Properties predicted by machine learning for possibly hypothetical materials (not calculations)

Al3PtCo3Ge (R3) was studied in ML-r²SCAN, where its predicted band gap with SOC equals 0.00 eV.

H4O5Se (P21/c) was studied in ML-r²SCAN+rVV10 shifted to the HSE06 gap, where its predicted E_onset − Eg equals 0.499 eV.

GaTh12Si5 (Immm) was studied in ML-r²SCAN, where its Im ε_inter at ħω = 1.5 eV equals 36.9.

Within ML-r²SCAN, Zn4MgMn (P6/mmm) is found to have a luminous transmittance of a 10 nm thick film of 18.1 %.